ML-HSE06 gives N vacancy in Y3Ga3W2N10 (Pca21) (remark: further charges may be stable) a (0/+1) donor level above the valence band of 2.48 eV.

ML-r²SCAN gives W on Cu's site in Cu2O (Pn-3m) (remark: further charges may be stable) a (0/+1) donor level above the valence band of 1.19 eV.

ML-r²SCAN+rVV10 with HSE06 band edges predicts that a substitutional fluorine impurity at the tellurium site (F_Te) in SbSiTe3 (R-3) (remark: further charges may be stable) has a (0/+1) donor level above the valence band of 0.53 eV.

ML-r²SCAN with HSE06 band edges gives a substitutional sulfur impurity at the fluorine site (S_F) in CaF2 (Fm-3m) (remark: further charges may be stable) a (0/+1) donor level above the valence band of 3.70 eV.

ML-r²SCAN with HSE06 band edges predicts that antisite sulfur on the gallium sublattice (S_Ga) in AgGaMn2S6 (P-1) (remark: further charges may be stable) has a (0/+1) donor level above the valence band of 0.44 eV.

ML-r²SCAN with HSE06 band edges predicts that Hf on Y's site in Y2(CN2)3 (R-3c) (remark: further charges may be stable) has a (0/+1) donor level above the valence band of 4.20 eV.

ML-DD-RSH-CAM predicts that F on O's site in CdInGaO4 (R3m) (remark: further charges may be stable) has a (0/+1) donor level above the valence band of 3.63 eV.

ML-HSE06 gives a substitutional selenium impurity at the phosphorus site (Se_P) in AlGeP (P3m1) (remark: further charges may be stable) a (0/+1) donor level above the valence band of 1.25 eV.